Machine-learning estimates, not calculations

Q: What does ML-predicted r2SCAN give for vacancy-assisted Mg on Si sites (with V_Si) carrying total charge -1 in 4H-SiC?
A: The energy barrier for diffusion (excluding formation) is 4.35 eV.

Q: What does ML-predicted HSE06 give for Be replacing a Hf atom next to a Na atom at an interstitial site in monoclinic HfO2 (space group P21/c) (remark: shallow levels aren't counted)?
A: The ε(+1/-1) measured down from the conduction band edge is 4.54 eV.